Approximate values from a learned model for known or invented materials (not simulated directly)

W with Mn in solid solution (500 K) / ML-r2SCAN meta-GGA / GB segregation free energy: -0.7 eV
Cu with Rh in solid solution (900 K) / ML-r2SCAN meta-GGA / GB segregation free energy: -0.1 eV
Mo with Mg in solid solution (400 K) / ML-r2SCAN meta-GGA / GB segregation free energy: -0.6 eV
Pt with C in solid solution (900 K) / ML-r2SCAN meta-GGA / GB segregation free energy: -0.3 eV
Al with S in solid solution (550 K) / ML-r2SCAN meta-GGA / GB segregation free energy: -1.1 eV
W with Ge in solid solution (600 K) / ML-r2SCAN meta-GGA / GB segregation free energy: -1.5 eV
C solute in hcp Co at 650 K / ML-r2SCAN meta-GGA / GB segregation free energy: -0.6 eV
Mo with B in solid solution (800 K) / ML-r2SCAN meta-GGA / GB segregation free energy: -2.9 eV
Pd in Ir at 550 K / ML-r2SCAN meta-GGA / GB segregation free energy: -0.3 eV
Mo with Tl in solid solution (500 K) / ML-r2SCAN meta-GGA / GB segregation free energy: -1.4 eV
Al with V in solid solution (450 K) / ML-r2SCAN meta-GGA / GB segregation free energy: -0.2 eV
Si in hcp Co at 750 K / ML-r2SCAN meta-GGA / GB segregation free energy: -0.3 eV
Al with Tl in solid solution (550 K) / ML-r2SCAN meta-GGA / GB segregation free energy: -0.8 eV
Zr in Al at 750 K / ML-r2SCAN meta-GGA / GB segregation free energy: -0.4 eV
Ni with B in solid solution (800 K) / ML-r2SCAN meta-GGA / GB segregation free energy: -1.6 eV
Ti with Ta in solid solution (600 K) / ML-r2SCAN meta-GGA / GB segregation free energy: -0.2 eV
W with Ge in solid solution (900 K) / ML-r2SCAN meta-GGA / GB segregation free energy: -1.5 eV
In in Pt at 800 K / ML-r2SCAN meta-GGA / GB segregation free energy: -0.2 eV
Ta with K in solid solution (500 K) / ML-r2SCAN meta-GGA / GB segregation free energy: -1.8 eV
Cu with Sr in solid solution (400 K) / ML-r2SCAN meta-GGA / GB segregation free energy: -2.0 eV
Cu with Ge in solid solution (450 K) / ML-r2SCAN meta-GGA / GB segregation free energy: -0.4 eV
Al with S in solid solution (850 K) / ML-r2SCAN meta-GGA / GB segregation free energy: -1.0 eV
Ba in Mo at 500 K / ML-r2SCAN meta-GGA / GB segregation free energy: -2.6 eV
Ni with Mg in solid solution (800 K) / ML-r2SCAN meta-GGA / GB segregation free energy: -0.5 eV